Predictions of a model fitted to DFT for materials that may not exist (not simulated directly).

Within ML-r²SCAN+U, V2CrZn2O8 (C2/c) is found to have a predicted slope of Eg versus the natural logarithm of volume of 3.2 eV.
BaTiP2O8 (C2/c) was studied in ML-r2SCAN meta-GGA, where its predicted slope of Eg versus the natural logarithm of volume equals -1.7 eV.
LaMgAuSe3 (R-3) was studied in ML-r²SCAN+rVV10, where its predicted slope of Eg versus the natural logarithm of volume equals 0.4 eV.
Within ML-r2SCAN meta-GGA, NdMg2F7 (P41212) (remark: 4f levels left out) is found to have a predicted slope of Eg versus the natural logarithm of volume of -4.2 eV.